# Learned estimates of DFT results for real and hypothetical materials

We ran ML-r²SCAN+U and HSE06 on orthorhombic sodium nickel oxide (Na2Ni3O7) (space group Fmmm) and found that its static dielectric constant κ is 8.9.
When triclinic Sm2BiCIO6 (space group P-1) is calculated with ML-r²SCAN, the static dielectric constant κ is 16.1.
When trigonal Fr3SrCo2P2O10 (space group P3m1) is calculated with ML-r²SCAN+U and HSE06, the static dielectric constant κ is 9.0.
When rhombohedral Ra3SrZn2W2O12 (space group R3m) is calculated with ML-r²SCAN, the static dielectric constant κ is 33.9.
We ran ML-HSE06 on monoclinic Ga2Ge2O7 (space group C2/c) and found that its static dielectric constant κ is 8.4.
When AlAgSnAsS5 (space group P21/c) is calculated with ML-r²SCAN, the static dielectric constant κ is 21.9.
We ran ML-PBE0 on orthorhombic barium cobalt holmium oxide (BaCoHo4O8) (space group Pmc2_1) and found that its static dielectric constant κ is 20.2.
We ran ML-r²SCAN and r²SCAN+rVV10 on orthorhombic LiInSiS4 (space group Imma) and found that its static dielectric constant κ is 12.6.